| Formula | Method | Remark | Valence offset (film less substrate) [eV] |
|---|---|---|---|
| cubic SrCl2(110) on tetragonal Ba2ZrO4(001) | ML-r2SCAN+rVV10 with HSE06 band edges | - | -1.38 |
| rhombohedral Ge4As2Te7(0001) on orthorhombic La3TaO7(110) | ML-r2SCAN+rVV10 with HSE06 band edges | - | 1.76 |
| orthorhombic SrV2O6(001) on orthorhombic ScAlN2(110) [wurtzite (10-10)], lattice match 4 | ML-r2SCAN+rVV10 with HSE06 band edges | - | -2.21 |
| hexagonal SrAs(10-10) on cubic GeTe(110) | ML-r2SCAN+rVV10 with HSE06 band edges | - | -0.54 |
| P21/c Ag2SiS3(10-1) on P-43m Cu3NbS4(100) | ML-r2SCAN+rVV10 with HSE06 band edges | - | -0.22 |
| P4/nmm BiOF(001) on P-3m1 AgScSe2(10-10), fit 2 | ML-r2SCAN+rVV10 with HSE06 band edges | - | -3.22 |
| cubic HfO2(111) on tetragonal LuPO4(100) | ML-r2SCAN+rVV10 with HSE06 band edges | - | 0.92 |
| cubic CdSe(110) on tetragonal CuInSe2(110) | ML-r2SCAN+rVV10 with HSE06 band edges | - | -0.64 |
| cubic NaCl(110) on orthorhombic LaScO3(100) | ML-r2SCAN+rVV10 with HSE06 band edges | - | -1.39 |
| tetragonal MgAs4(100) on c-BN(110) | ML-r2SCAN+rVV10 with HSE06 band edges | - | 2.80 |
| rhombohedral IrF3(01-12) on wurtz-stannite Cu2HgSiSe4(110) | ML-r2SCAN+rVV10 with HSE06 band edges | - | -0.39 |
| PbFCl-type LaSF(001) on cubic CdTe(110) | ML-r2SCAN+rVV10 with HSE06 band edges | - | -1.65 |
| cubic BAs(110) on tetragonal CuGaSe2(110) | ML-r2SCAN+rVV10 with HSE06 band edges | - | 0.52 |
| orthorhombic InS(010) on tetragonal ZrO2(101) | ML-r2SCAN+rVV10 with HSE06 band edges | - | 2.40 |
| rhombohedral B6As(10-11) on tetragonal BPO4(100) | ML-r2SCAN+rVV10 with HSE06 band edges | - | 3.84 |
| P-3m1 CaMg2Bi2(0001) on P42/nmc HfO2(101) | ML-r2SCAN+rVV10 with HSE06 band edges | - | 5.11 |
| cubic GaSb(110) on cubic Cu3TaSe4(110) | ML-r2SCAN+rVV10 with HSE06 band edges | - | 1.02 |
| I4/mmm Ba4As2O(001) on R-3m CdCl2(0001) | ML-r2SCAN+rVV10 with HSE06 band edges | - | 4.54 |
| monoclinic SrGa4O7(001) on orthorhombic RuSb2(110) | ML-r2SCAN+rVV10 with HSE06 band edges | - | -2.59 |
| rhombohedral CaCO3(10-14) on cubic ZnF2(110), lattice match 2 | ML-r2SCAN+rVV10 with HSE06 band edges | - | 2.11 |
| cubic SiGe(110) on cubic ZrO2(110) | ML-r2SCAN+rVV10 with HSE06 band edges | - | 4.09 |
| I41/amd BaCu2O2(001) on Amm2 BaTiO3(100) | ML-r2SCAN+rVV10 with HSE06 band edges | - | 1.14 |
| cubic KMgF3(110) on zircon-type ZrSiO4(100) | ML-r2SCAN+rVV10 with HSE06 band edges | - | -2.10 |
| trigonal HfS2(0001) on rhombohedral RbSmO2(0001) | ML-r2SCAN+rVV10 with HSE06 band edges | 4f levels left out | -0.87 |
| F-43m ErAuSn(100) on I41/a HfGeO4(001) | ML-r2SCAN+rVV10 with HSE06 band edges | 4f levels left out | 5.23 |
| Fm-3m LiF(100) on P31c Si3N4(10-10) | ML-r2SCAN+rVV10 with HSE06 band edges | - | -4.30 |
| rock-salt LiF(100) on rhombohedral LiRhO2(0001) | ML-r2SCAN+rVV10 with HSE06 band edges | - | -4.54 |
| monoclinic Ba2Bi2O5(100) on tetragonal HgCdTe2(100) [zincblende (110)] | ML-r2SCAN+rVV10 with HSE06 band edges | - | -1.25 |
| ε-ZnO2H2(001) on monoclinic Zn3Mo2O9(001) | ML-r2SCAN+rVV10 with HSE06 band edges | - | -0.40 |
| orthorhombic SrN6(011) on rhombohedral SrCN2(01-12) | ML-r2SCAN+rVV10 with HSE06 band edges | - | -1.04 |
| P4/nmm PrSF(001) on Fddd SrN6(001) | ML-r2SCAN+rVV10 with HSE06 band edges | 4f levels left out | 0.89 |
| hexagonal ZnO(0001)A on cubic MnS(100) | ML-r2SCAN+rVV10 with HSE06 band edges | - | -1.51 |